# Approximate values from a learned model for real and hypothetical materials (not first-principles results)

1. body-centered cubic Nb, dilute Ru dopant: ML-r²SCAN impurity solution energy relative to its pure element -1.14 eV
2. In0.4375Ga0.5625P/AlAs0.5625P0.4375 interface, strained to Ge (110): ML-HSE06+SOC (remark: this method failed a lab check) hole barrier from the first layer into the second layer 0.24 eV
3. NiPd2Zn3 [Cmmm, #65]: ML-r²SCAN ΔH_f -0.43 eV/atom
4. AsI2ScSe2 [C2/m, #12], carriers: electrons: ML-HSE06 with spin-orbit coupling where it matters, over all directions electron band mass 0.52 m₀
5. AsBrO4Th [C2/m, #12]: ML-r²SCAN predicted band-gap energy 3.57 eV
6. a-Ga0.5Sn0.29In0.21O1.645: ML-r2SCAN with HSE06's shift (remark: a learned potential made the glass; this method failed a lab check) predicted E_Tauc 2.55 eV
7. Al2H3O7V [I-42m, #121]: ML-r²SCAN hole mass 3.6 m₀
8. crystalline Zr3Mg on amorphous HfO2: ML-r²SCAN (remark: a learned potential made the glass; this method failed a lab check) effective work function 3.53 eV
9. Zn0.5625Cd0.4375Se/Hg0.4375Zn0.125Mg0.4375S0.75Te0.25 interface, strained to InP (001): ML-HSE06+SOC (remark: this method failed a lab check) hole barrier from the first layer into the second layer -0.08 eV
10. HgS0.375Te0.625/In0.625Ga0.375As interface, strained to In0.625Al0.375As (001): ML-HSE06+SOC (remark: this method failed a lab check) hole barrier from the first layer into the second layer 0.34 eV
11. Si2CN4(100)/Ag2SO4(011) heterostructure: ML-r2SCAN+rVV10 with HSE06 band edges hole barrier from the film into the substrate 0.08 eV
12. a-Si38Te30Se21Sb11: ML-r2SCAN+D3 (remark: a learned potential made the glass) predicted gap without tail states 1.46 eV